Estimated by a model fitted to DFT

{"formula": "I4/mmm NbGa3(101) on I41/amd YVO4(100)", "xc": "ML-predicted r2SCAN+rVV10", "remark": "this method failed a lab check: work of separation", "W_sep [J/m2]": 0.87}
{"formula": "CuInS2(110) [I-42d]/Sr2NBr(10-14) [R-3m] interface", "xc": "ML-predicted r2SCAN+rVV10", "W_sep [J/m2]": 0.81}
{"formula": "ScTaO4(110) [P2/c]/NdAlO3(10-14) [R-3c] interface", "xc": "ML-predicted r2SCAN+rVV10", "W_sep [J/m2]": 2.19}
{"formula": "Pnma NiGe(101) on I4/mcm Ta2Ni(110)", "xc": "ML-predicted r2SCAN+rVV10", "W_sep [J/m2]": 4.38}
{"formula": "Ir2Si(100) [Pnma]/Cu3Au(110) [Pm-3m] interface", "xc": "ML-predicted r2SCAN+rVV10", "W_sep [J/m2]": 4.09}
{"formula": "CdS(110) [F-43m]/Na2HgO2(001) [I4/mmm] interface", "xc": "ML-predicted r2SCAN+rVV10", "W_sep [J/m2]": 0.31}
{"formula": "BiOCl(001) [P4/nmm]/Cu2ZnSnSe4(100) [I-4] interface", "xc": "ML-predicted r2SCAN+rVV10", "W_sep [J/m2]": 0.31}
{"formula": "RuO2(101) [P42/mnm]/BeO(0001)A [P63mc] interface", "xc": "ML-predicted r2SCAN+rVV10", "remark": "this method failed a lab check: work of separation", "W_sep [J/m2]": 2.79}
{"formula": "Ni3N(0001) [P6322]/In(001) [I4/mmm] interface", "xc": "ML-predicted r2SCAN+rVV10", "W_sep [J/m2]": 2.84}
{"formula": "Li2Se(111) [Fm-3m]/RbLaO2(0001) [R-3m] interface", "xc": "ML-predicted r2SCAN+rVV10", "W_sep [J/m2]": 0.25}
{"formula": "ZnGeAs2(100) [I-42d]/CsPbCl3(100) [Pm-3m] interface", "xc": "ML-predicted r2SCAN+rVV10", "W_sep [J/m2]": 0.44}
{"formula": "TiSi2(010) [Cmcm]/PtS(101) [P42/mmc] interface", "xc": "ML-predicted r2SCAN+rVV10", "remark": "this method failed a lab check: work of separation", "W_sep [J/m2]": 2.69}